Estimates, from a fitted model

ML-estimated Debye temperature [K]:
Gd<sub>3</sub>PtSb<sub>5</sub> = 220
HoPt1.5Zn0.5 = 247
CuIr<sub>2</sub>Te<sub>3.92</sub>S<sub>0.08</sub> = 160
Ca<sub>2</sub>ZnTe<sub>0.26</sub>W<sub>0.74</sub>O<sub>6</sub> = 439
LuGe6Mo6 = 462
CrSeCl = 251
Mn<sub>6</sub>In<sub>3</sub>As<sub>7</sub> = 239
GdB<sub>2</sub>C = 530
Ir<sub>0.58</sub>Ni<sub>0.216</sub>Fe<sub>0.144</sub>Se<sub>2</sub> = 257
ZrScCuN<sub>3</sub> = 501
BaCrAs<sub>2</sub>Ru = 257
CaNb<sub>2</sub>P<sub>2</sub> = 389
Pb0.6Sn0.4Se0.77Te0.23 = 186
LaPd<sub>2</sub>P<sub>0.4</sub>Si<sub>1.6</sub> = 320
CePCo<sub>3</sub> = 347
HfTaTiMoZr = 224
NdTa<sub>3</sub>AlPd<sub>6</sub>Pb = 199
PSnRu<sub>2</sub> = 333
Sm<sub>3</sub>Cr<sub>2</sub>S<sub>7</sub> = 308
CuGaTe<sub>1.2</sub>Au<sub>0.8</sub> = 174
LuCdZn<sub>4</sub> = 285
TeHg<sub>2</sub> = 120
HfPtO (Pnma, No. 62) = 315
Ag<sub>2.95</sub>Ga<sub>0.4</sub>In<sub>0.6</sub> (P6<sub>3</sub>/mmc, No. 194) = 193